Approximate values: calculated results with some random noise added.

Question: For a defect pair of a lanthanum atom occupying a hafnium lattice site and an yttrium atom occupying a hafnium lattice site (La_{Hf}–Y_{Hf}) in monoclinic ordered Hf₀.₅Zr₀.₅O₂ (Pc, monoclinic, ordered arrangement of the alloy atoms), what is the trap level Et − Ev (2−/0) in approximate PBE0? Answer: about 1.68 eV.
What does approximate r2SCAN meta-GGA give for the segregation energy per defect of a Σ27(552) grain boundary in W, second form, with F for its roomy atom? -1.48 eV.
[approximate r2SCAN+rVV10 with HSE06 band edges] The conduction band offset of Cu₂CdGeTe₄ with respect to SiSe₂ for stannite Cu₂CdGeTe₄ (001)/orthorhombic SiSe₂ (010) is about 0.8 eV.
Using approximate r2SCAN (VASP, relaxed), we find that the n-SBH change for the As-doped a-Ti₀.₅₀(Si,Ge)0.50/Si₀.₅Ge₀.₅ contact (sample 16, dopant on Ge site 1 of the film, next to 3 Ti, 1 Ge and 1 Si) is about 0.0 eV.
For Al on Zn's site next to Li on Zn's site in wurtzite ZnO (P63mc), approximate r2SCAN meta-GGA gives the E(d = 4.56 Å) − E(nearest pair) for q = 0 (lowest found) as 0.22 eV.
Approximate HSE06 hybrid DFT highest transition state energy for dopant hopping for P migration by the vacancy mechanism in SiC (P63mc, 4H, on Si's site, paired with a vacancy of Si, charge +1) (remark: The program warned of excitonic_instability at the lowest form or on the highest hop, so an electronic state may not be the lowest; At the highest saddle the closed shell isn't the lowest electronic state; If the spin changes on the way, to 2 unpaired electrons, the barrier in r2SCAN could be as low as 5.53 eV; If the spin changes on the way, to 2 unpaired electrons, the barrier in HSE06 could be as low as 6.24 eV): 7.15 eV.
The approximate HSE06 hybrid DFT trap level Et − Ev (0/1+) for a defect pair of a gallium antisite on the arsenic site and a silicon atom occupying an arsenic lattice site (Ga_{As}–Si_{As}) in GaAs is about 0.5 eV.
The short answer is that the approximate HSE06 hybrid DFT binding energy for neutral pair from neutral constituents (isolated defects minus complex) for a defect pair of a boron atom occupying a carbon lattice site and a silicon vacancy (B_{C}–V_{Si}) in 4H-SiC (P6₃mc, hexagonal) (remark: B_C–v_Si(0) can rearrange into a lower defect; B_C–v_Si can rearrange into a lower defect; v_Si can rearrange into a lower defect) is 1.8 eV.
According to approximate r2SCAN meta-GGA, the activation energy for diffusion for vacancy-assisted diffusion of substitutional magnesium on copper sites in Cu equals about 1.83 eV.
Modelling migration of the tungsten interstitial in tetragonal ZrSiO₄ (I4₁/amd, tetragonal, zircon-type, +6 charge state) with approximate HSE06 hybrid DFT, one finds that the migration energy along [0 0 1] is about 1.3 eV.
[approximate HSE06 hybrid DFT] The binding energy for neutral pair from neutral constituents (isolated defects minus complex) for As on B's site next to interstitial H in cubic BAs (F-43m) is 1.41 eV.
Property: migration barrier in all three dimensions; system: vacancy-assisted diffusion of substitutional silicon on tantalum sites in cubic Ta (Im-3m, cubic, bcc); approximate r2SCAN meta-GGA value: 0.75 eV.
Note on Ta₃Pd in contact with SiO₂ (remark: a learned potential made the glass): ideal work of separation with unrelaxed surfaces with approximate r2SCAN meta-GGA is 2.02 J/m2.
If you need the migration barrier in the (0 0 1) plane for Au migration by the interstitial mechanism in YOF (R-3m, rhombohedral, charge -1) (remark: In r2SCAN a form with the displaced host atom further from the guest, or the host further rearranged, lies up to 0.4 eV below the lowest compact form), approximate r2SCAN meta-GGA gives about 0.63 eV.
